Output of a DFT surrogate for real and hypothetical materials (not first-principles results)

| compound | space group | method | formation enthalpy [eV/atom] |
|---|---|---|---|
| Ni2PdPtTe6 | P2/c | ML-DFT-r2SCAN | -0.3 |
| tetragonal HoAgO2 | P4_32_12, No. 96 | ML-DFT-r2SCAN | -2.5 |